Rough figures, taken from calculations and perturbed at random.

Evaluating the migration energy (Em) for three-dimensional transport for Au_i migration in Sc2O3 (Ia-3, bixbyite, 1+ charge state) with approximate DFT-r2SCAN gives 1.39 eV.
For a system consisting of Fe on Ga's site next to O on N's site in wurtzite GaN (P63mc), the approximate DFT-HSE06 E_bind (positive means attraction) for neutral pair from neutral constituents is 1.4 eV.
Note that the approximate DFT-r2SCAN unrelaxed Wad for the CdV/a-Al2O3 interface (remark: a learned potential made the glass) is about 0.80 J m⁻².
Our approximate PBE0 estimate of the E_bind (positive means attraction) for (La_Hf–Mg_Hf)• formed from La_Hf× + Mg_Hf• for the La–Mg complex (La_Hf–Mg_Hf) in HfO2 (Pca2_1) (remark: the host may rearrange around La_Hf–Mg_Hf(+1); the host may rearrange around Mg_Hf(+1)) is about 0.88 eV.
System: As for Si in plane 4 (site 1, with 2 Ge and 2 Si as neighbours) at a contact of amorphous Ti0.62(Si,Ge)0.38 on Si0.5Ge0.5, sample 1; functional: approximate r²SCAN (Ansatz, unrelaxed); segregation energy with respect to a bulk site: -0.4 eV.
The approximate r²SCAN+rVV10 with HSE06 band edges prediction for the Ev(MgF2) - Ev(GeSe) of tetragonal MgF2(100) on orthorhombic GeSe(100) is about -6.90 eV.
Density functional theory with approximate r²SCAN (Ansatz, unrelaxed, k points: 4) puts the segregation energy with respect to a bulk site for Ga for Si in the film (site 1, with 2 Ti and 4 Si as neighbours) at a contact of amorphous Ti0.50Si0.50 on Si, sample 6 at about -1.1 eV.
The value we adopt for the approximate DFT-HSE06 (+4/+2) level relative to the valence band maximum of the O–vacancy complex (O_N–V_N) in wurtzite AlN (P6_3mc) (remark: O_N–v_N(+4) may not be converged) is about 0.74 eV.
